README: all listed values are machine-learned estimates of what the stated method would give and should not be cited as calculations or measurements. Some random noise has been added.

For the interface segregation energy (referenced to the dopant inside the semiconductor, negative if the best interface site attracts it) of a single sulfur atom replacing Ge at the Ge (111) face beneath a layer of CoSi₂ (remark: an idealized interface), surrogate r²SCAN yields -2.0 eV.
Within the surrogate r²SCAN approximation, the dopant segregation energy for an extra fluorine atom between lattice sites at the junction of CaGe₂ and Si (111) (remark: an idealized interface) takes the value -2.2 eV.
What does surrogate r²SCAN give for the minimum segregation energy (interface minus semiconductor interior, at the most favourable site) of the Mg₀.₈Al₀.₂O₁.₁/Si (100) interface with beryllium on the Si sublattice (remark: an idealized interface; a learned potential made the glass)? -1.0 eV.
With surrogate r²SCAN, the best-site segregation energy (interface minus semiconductor interior) for the sodium interstitial at the interface that SiGe (100) forms with Ir₂Si (remark: an idealized interface) is -0.9 eV.
The predicted dopant segregation energy for interstitial boron at the plane of contact between SnO₂ and Si (100) (remark: an idealized interface; a learned potential made the glass), using surrogate r²SCAN, is -4.0 eV.
This section concerns a single cobalt interstitial where CaSi meets Ge (100) (remark: an idealized interface), whose bulk-to-interface transfer energy (dopant energy at the best interface site minus that in the semiconductor) in surrogate r²SCAN is -1.3 eV.
With exchange and correlation described by surrogate r²SCAN, the interfacial dopant segregation energy for one sulfur atom in an interstitial position where HfO₁.₂₂N₀.₅₂ meets SiGe (100) (remark: an idealized interface; a learned potential made the glass) is about -1.8 eV.
For the segregation energy (dopant energy at the best interface site minus that inside the semiconductor) of the Eu (bcc)/SiGe (100) interface with the carbon-on-Si substitution (remark: an idealized interface), surrogate r²SCAN yields -1.5 eV.
Within surrogate r²SCAN, the interface segregation energy (lowest-energy interface site minus semiconductor bulk site) for an interface between V₃Sn and Si (111) containing substitutional selenium (remark: an idealized interface) comes to -2.13 eV.
Method: surrogate r²SCAN; property: best-site segregation energy; structure: a single tin atom replacing Si at the interface of PdTe (relaxed from COD 1538227) on Si (111) (remark: an idealized interface); value: -0.8 eV.
For sulfur on a host lattice site at an interface site in the Er₅Si₃ (Mn5Si3 type)/SiGe (100) stack (remark: an idealized interface), the surrogate r²SCAN segregation energy (negative when the best interface site is more stable than a site inside the semiconductor) is -5.0 eV.
Surrogate r²SCAN puts the energy of segregation (dopant at the optimal interface site minus dopant in the semiconductor) for an extra platinum atom between lattice sites located at the SiGe (100)/Nb₅Si₃ boundary (remark: an idealized interface) at -2.03 eV.
Evaluating the segregation energy per atom (most stable interface position minus a position inside the semiconductor) for NiSi₂ on SiGe (100) with an extra lithium atom between lattice sites at the interface (remark: an idealized interface) with surrogate r²SCAN gives about -1.05 eV.
The surrogate r²SCAN value of the segregation energy for gold at an interstitial site located at the Si (100)/YZn boundary (remark: an idealized interface) is -3.4 eV.
